Output of a DFT surrogate for materials that may not exist (not first-principles results).

CoMn$_{3}$Sc$_{2}$ in R-3m, No. 166, Sc diffusion via vacancies, path: the easiest / ML-r2SCAN on a learned potential's paths / migration barrier 0.93 eV
InSc$_{2}$N in P6$_{3}$/mmc, No. 194, N diffusion via vacancies, path: the easiest / ML-r2SCAN on a learned potential's paths / migration barrier 3.12 eV
La2O3 in Ia-3, La migration by the interstitial mechanism, charge: 3, path: the easiest / ML-r2SCAN on a learned potential's paths / migration barrier 1.14 eV
Ga2SiO5 in I41/amd, O migration by the vacancy mechanism, charge: -2, path: the easiest / ML-r2SCAN on a learned potential's paths / migration barrier 1.00 eV